## Li4RuO4(001) slab (I4/m)
ML-DFT (r2SCAN) results
E_ads of OH (r2SCAN): 0.50 eV

## Tl7O5F11(100) slab (C2), from the bulk band edges
ML-hybrid DFT (HSE06) results
VBM depth below vacuum: 8.80 eV

## BaPdScS3 (Cmcm)
ML-DFT (r2SCAN) results
ΔEf: -1.76 eV/atom

## BaAl2(110) slab (Fm-3m)
ML-DFT (r2SCAN) results
electron work function: 2.84 eV

## AlAs0.375P0.625/In0.375Ga0.625P on GaAs(110)
ML-HSE06 + SOC results
remark: this method failed a lab check
valence-band edge of the first layer above that of the second layer: -0.31 eV

## potassium niobate/LaAl0.5Sc0.5O3, pseudomorphic on Ba0.5Ca0.5Hf0.5Ti0.5O3(001)
an ML model of a dielectric-dependent hybrid + SOC results
remark: this method failed a lab check
conduction-band edge of the second layer above that of the first layer: 3.27 eV

## VSeS(101) slab (Imma)
ML-r²SCAN+rVV10 results
γ_surf: 0.44 J m⁻²

## SrY2Sn2 (P4/mbm)
ML-DFT (r2SCAN) results
estimated electronic band gap: 0.00 eV

## Zr15TaO32 (P1), migration of the Ta vacancy, ion charge: 2, path: the easiest
ML-HSE06 on a learned potential's paths results
E_mig: 3.06 eV

## dimolybdenum nitride/diamond(001) metal-semiconductor junction
ML-r²SCAN with HSE06 band edges results
remark: this method failed a lab check
Schottky barrier height for electrons: 4.32 eV

## Ti5IrO12 (C2/c)
ML-r²SCAN+U results
me*: 4.0 mₑ

## Sr16ZnGe2H12N2O7 (P21)
ML-r²SCAN+rVV10 results
valence-band hole effective mass: 3.7 mₑ

## molybdenum disulfide (0001) [R3m]/BaAgP(0001) [P63/mmc] stack
ML-r²SCAN+rVV10 results
remark: this method failed a lab check
W_sep: 0.66 J m⁻²

## LiGdTe2 (R-3m)
ML-r²SCAN+rVV10 results
me*: 0.47 mₑ

## Fd-3m ScNi2(111) on C2/c BiVO4(110)
ML-r²SCAN+rVV10 with HSE06 band edges results
remark: this method failed a lab check
Schottky barrier height for electrons: 0.22 eV

## Be2SiSe4 (I-4), Si vacancy
ML-r²SCAN+rVV10 with HSE06 band edges results
remark: further charges may be stable
(1+/0) defect level above the top of the valence band: 0.85 eV

## La4Al3In2Sn5 (Fmmm)
ML-DFT (r2SCAN) results
bulk modulus B0: 60 GPa

## C7H5N3O6 (P-1)
ML-r²SCAN+U results
estimated electronic band gap: 2.39 eV

## CaPtSe2 (C2/m)
ML-DFT (r2SCAN) results
high-frequency dielectric constant ε∞ (r2SCAN): 9.0

## Ca2NbN3 (C2/c), Ca_i defect
ML-r²SCAN with HSE06 band edges results
remark: further charges may be stable
(1+/0) defect level above the top of the valence band: 2.30 eV

## Tl2Co(SeO4)2(TeO3)2 (P-1)
ML-hybrid DFT (HSE06) results
estimated electronic band gap: 2.57 eV

## hafnium in ruthenium at 800 K
ML-DFT (r2SCAN) results
free energy of grain boundary segregation: -0.45 eV

## Mn3Sc2O8(TeO3) (C2/m)
ML-hybrid DFT (HSE06) results
high-frequency dielectric constant ε∞: 4.48

## Ra6BaIr2Te2 (P-3m1)
ML-PBEsol + SOC results
intrinsic resistivity at 300 K: 80 μΩ·cm

## NiGeN2(010) slab (Pmc21)
ML-DFT (r2SCAN) results
VBM depth below vacuum: 5.10 eV

## PbB2S3F2 (P31m)
ML-r²SCAN+rVV10 results
bulk modulus B0: 54 GPa

## KRbAl2Cd2O8 (Pna21), Al on Cd's site
ML-r²SCAN with HSE06 band edges results
remark: further charges may be stable
acceptor ionization energy (0/1-): 3.79 eV

## CrNi6Ir (I41/acd)
ML-DFT (r2SCAN) results
estimated electronic band gap: 0.00 eV

## Zr (P63/mmc), dilute As impurity
ML-DFT (r2SCAN) results
dissolution energy from the elemental solute: -1.45 eV

## NaYbS2(10-14) slab (R-3m)
ML-r²SCAN+rVV10 results
γ_surf: 0.61 J m⁻²

## Mo2Sb3P2 (P-3m1)
ML-r²SCAN+rVV10 results
ħω_p: 2.79 eV

## Ba2AlTaO6(10-11) slab (P-3m1), from the bulk band edges
ML-hybrid DFT (HSE06) results
VBM depth below vacuum: 5.51 eV